Estimates, from a fitted model

Table. ML-estimated highest Γ-point phonon frequency [meV].
Rb3Mg2Au3Cl16: 48.0
Sn0.9966Te0.3Se0.7: 14.1
KAg(CB)2: 194
Li2Ba(WO4)2: 115
Cd4Bi2I3: 19.1
BiTiO3: 88.0
Hf2CCl: 72.1
Y2AlSi3: 50.0
ScGa2IO4: 97.2
HfSnSe4: 30.5
BaVS2 (P4/nmm, No. 129): 42.1
AsF3 (R-3, No. 148): 85.0
AlTeI: 51.9
LiH4C4SeO6F3: 367
Li3La4Mn3Pb8O26: 84.0
Na2Yb2Sn3O10: 91.8